# Neural-network predictions for real and hypothetical materials (not simulated directly)

With an ML model of the study of a defect (r2SCAN, against HSE06's band edges), we obtain for Li in an interstitial position in K3SbO (space group P1) (remark: further charges may be stable) a defect's formation energy in mid-gap, under the growth that favours it of 0.87 eV.
Calculations on Al3Co2NiZr2Pd (space group Amm2) with ML-DFT-r2SCAN yield a plasma frequency of 2.57 eV.
Calculations on Zr4Hf3Te2N6 (space group P4/mmm) with ML-r2SCAN+rVV10 yield a plasma frequency of 3.83 eV.
Calculations on Al3Cd on top of a-SiO2 with ML-DFT-r2SCAN (remark: a learned potential made the glass) yield a unrelaxed work of separation of 0.56 J/m².
With ML-HSE06 with spin–orbit coupling, we obtain for a GaSb0.625As0.375/InP0.875As0.125 heterostructure, pseudomorphic on InP(001) (remark: this method failed a lab check) an electron barrier from the first layer into the second of -0.27 eV.
Calculations on a neutral missing K atom in K2Ca2C3O9 (space group R3) (K-rich growth conditions) with ML-DFT-r2SCAN yield a defect formation energy of 4.84 eV.
Calculations on W(110) on top of polar orthorhombic hafnia-structured ZrO2(100) with ML-r2SCAN+rVV10 (remark: this method failed a lab check) yield a work of separation of 2.25 J/m².
With an ML model of the study of adsorption in HSE06 (starting from r2SCAN's structures), we obtain for a (001)-oriented surface of europium yttrium rhodium boride EuYRh6B4 (space group Pmmm) an adsorption energy of S by HSE06 of -2.66 eV.